Machine-learning estimates, not calculations

ML-predicted DFT-r2SCAN run on zircon-type ZrSiO4, interstitial Nb diffusion, +2 charge state finished: migration barrier = 0.5 eV
surrogate DFT-HSE06 run on wurtzite gallium nitride, P substitutional on Ga adjacent to a Sn substitutional on Ga (P_Ga–Sn_Ga) finished: complex binding energy for (P_Ga–Sn_Ga)^+ from P_Ga^0 + Sn_Ga^+ (isolated defects minus complex) = 0.45 eV
ML-estimated DFT-HSE06 run on 3C-silicon carbide, P substitutional on C adjacent to a Zn substitutional on Si (P_C–Zn_Si) finished: complex binding energy for neutral defects (isolated defects minus complex) = 2.72 eV
ML-estimated DFT-HSE06 run on m-hafnium oxide, Mo substitutional on Hf adjacent to interstitial Li (Mo_Hf–Li_i) (remark: shallow levels aren't counted) finished: (0/+) level relative to the valence band maximum = 4.18 eV
surrogate DFT-r2SCAN run on wurtzite aluminum nitride, interstitial vanadium diffusion, +3 charge state finished: migration barrier = 2.1 eV
estimated DFT-r2SCAN run on fluorite-type calcium fluoride, I–vacancy pair moving on the F sublattice, +1 charge state finished: migration barrier = 2.22 eV
ML-predicted DFT-HSE06 run on ZnS [F-43m], Ge migration by the vacancy mechanism, zinc-blende, on Zn's site, paired with a vacancy of Zn, charge -2 finished: migration barrier = 1.69 eV
ML-estimated DFT-r2SCAN run on zinc-blende ZnSe, interstitial Pd diffusion, neutral finished: migration barrier = 0.4 eV
ML-estimated DFT-HSE06 run on ordered Hf0.5Zr0.5O2 [Pc, No. 7], W substitutional on Hf adjacent to an O vacancy (W_Hf–V_O), an ordered alloy finished: complex binding energy for (W_Hf–V_O)^- from W_Hf^- + V_O^0 (isolated defects minus complex) = 1.05 eV
ML-estimated DFT-HSE06 run on h-boron nitride, La substitutional on B adjacent to a Re substitutional on B (La_B–Re_B) (remark: shallow levels aren't counted) finished: (0/+) level relative to the valence band maximum = 3.26 eV
ML-predicted DFT-r2SCAN run on Co [P63/mmc], Si migration by the vacancy mechanism, hcp, on Co's site, paired with a vacancy of Co finished: migration barrier = 0.81 eV
surrogate DFT-HSE06 run on zircon-type hafnium silicate, La substitutional on Si adjacent to a P substitutional on Si (La_Si–P_Si) (remark: shallow levels aren't counted) finished: (+/2+) level relative to the valence band maximum = 0.74 eV
surrogate DFT-r2SCAN run on θ-alumina, interstitial Ge diffusion, +2 charge state finished: migration barrier = 0.84 eV
ML-predicted DFT-HSE06 run on diamond-cubic germanium [Fd-3m, No. 227], substitutional Se adjacent to interstitial H (Se_Ge–H_i) finished: complex binding energy for p-type limit, EF = Ev (isolated defects minus complex) = 0.5 eV
surrogate DFT-HSE06 run on InGaZnO4 (IGZO) [P2/m, No. 10], P substitutional on Zn adjacent to interstitial F (P_Zn–F_i), an ordered alloy (remark: shallow levels aren't counted) finished: (0/2+) level relative to the valence band maximum = 2.57 eV
ML-estimated DFT-HSE06 run on beta-gallium oxide [C2/m, No. 12], Ca substitutional on Ga adjacent to interstitial Cr (Ca_Ga–Cr_i) finished: complex binding energy for neutral defects (isolated defects minus complex) = 3.67 eV